Surrogate-model predictions

## CaWO4(001)/BaSe(100)
ML-r²SCAN+rVV10 results
work of separation: 0.39 J/m²

## LaBi(100)/ZnF2(100)
ML-r²SCAN+rVV10 results
remark: this method failed a lab check: work of separation
work of separation: 1.09 J/m²

## Tm(0001)/BaZrO3(100)
ML-r²SCAN+rVV10 results
remark: this method failed a lab check: work of separation
work of separation: 2.05 J/m²

## LuS(100)/YPt3(100)
ML-r²SCAN+rVV10 results
work of separation: 3.53 J/m²

## R-3m BaTiF6(11-20) on P213 RuSi(100)
ML-r²SCAN+rVV10 results
work of separation: 0.49 J/m²

## Ni3Sn4(100)/Ti3SiC2(0001)
ML-r²SCAN+rVV10 results
work of separation: 3.83 J/m²

## CuAl2(101)/Ir(100)
ML-r²SCAN+rVV10 results
work of separation: 5.25 J/m²

## Fe3Al(100)/CuPN2(101)
ML-r²SCAN+rVV10 results
remark: this method failed a lab check: work of separation
work of separation: 3.23 J/m²

## Fe(111)/InN(0001)A
ML-r²SCAN+rVV10 results
remark: this method failed a lab check: work of separation
work of separation: 2.52 J/m²

## BaSiO3(001)/BaSb2O6(11-20)
ML-r²SCAN+rVV10 results
work of separation: 0.77 J/m²

## Pm-3m RuAl(111) on Fm-3m Pt(100)
ML-r²SCAN+rVV10 results
work of separation: 4.95 J/m²

## Pnnm CaBr2(010) on P63mc KSnAs(10-10)
ML-r²SCAN+rVV10 results
work of separation: 0.36 J/m²

## ScSi(111)/NbP(101)
ML-r²SCAN+rVV10 results
work of separation: 2.62 J/m²

## P42/mnm TaO2(100) on P42/mnm SnO2(101)
ML-r²SCAN+rVV10 results
remark: this method failed a lab check: work of separation
work of separation: 3.56 J/m²

## tetragonal ZrO2(001)/Lu2O3(100)
ML-r²SCAN+rVV10 results
work of separation: 2.19 J/m²

## CaI2(0001)/BaS(100)
ML-r²SCAN+rVV10 results
work of separation: 0.21 J/m²